Output of a DFT surrogate for known or invented materials (not calculations)

Ga2Al2As2O9 in Pbam, Ge on As's site, in the growth that favours it most; ML-r²SCAN with HSE06 band edges (remark: further charges may be stable); energy of formation for net charge -1 with the electron chemical potential at the VBM 3.8 eV
Hf3GeO8 in P-43m, Pd on Hf's site, in the growth that favours it most; ML-r²SCAN with HSE06 band edges (remark: further charges may be stable); energy of formation for net charge -1 with the electron chemical potential at the VBM 4.8 eV
Ca2MgBi2 in Cmc21, orthorhombic, V_Bi center, at the defect's most favorable μ limit; ML-r²SCAN+rVV10 with HSE06 band edges (remark: further charges may be stable); energy of formation for net charge -1 with the electron chemical potential at the VBM 2.7 eV
CsCuHgSiS4 in P21, monoclinic, V_Cs center, at the defect's most favorable μ limit; ML-r²SCAN with HSE06 band edges (remark: further charges may be stable); energy of formation for net charge -1 with the electron chemical potential at the VBM 1.5 eV
Cd3Te2Se in Cc, monoclinic, Al_Cd center, at the defect's most favorable μ limit; ML-r²SCAN+rVV10 with HSE06 band edges (remark: further charges may be stable); energy of formation for net charge -1 with the electron chemical potential at the VBM 3.2 eV
lanthanum oxide fluoride in P4/nmm, tetragonal, C_O center, at the defect's most favorable μ limit; ML-r²SCAN with HSE06 band edges (remark: further charges may be stable); energy of formation for net charge -1 with the electron chemical potential at the VBM 6.9 eV
MoSeS in P-3m1, F on S's site, in the growth that favours it most; ML-r²SCAN+rVV10 with HSE06 band edges (remark: further charges may be stable); energy of formation for net charge -1 with the electron chemical potential at the VBM 2.7 eV
tin(IV) selenide in P-3m1, trigonal, N_Sn center, at the defect's most favorable μ limit; ML-r²SCAN+rVV10 with HSE06 band edges (remark: further charges may be stable); energy of formation for net charge -1 with the electron chemical potential at the VBM 4.2 eV
zinc silicon diphosphide in I-42d, tetragonal, Si_Zn center, at the defect's most favorable μ limit; ML-r²SCAN with HSE06 band edges (remark: further charges may be stable); energy of formation for net charge -1 with the electron chemical potential at the VBM 4.3 eV
Mg2SiO4 in Fd-3m, Zn on Si's site, in the growth that favours it most; ML-r²SCAN with HSE06 band edges (remark: further charges may be stable); energy of formation for net charge -1 with the electron chemical potential at the VBM 5.6 eV
Ba2GeZnS4 in I-42m, V on Zn's site, in the growth that favours it most; ML-r²SCAN with HSE06 band edges (remark: further charges may be stable); energy of formation for net charge -1 with the electron chemical potential at the VBM 2.8 eV
AlGeP in P3m1, trigonal, S_P center, at the defect's most favorable μ limit; ML-r²SCAN with HSE06 band edges (remark: further charges may be stable); energy of formation for net charge -1 with the electron chemical potential at the VBM 2.6 eV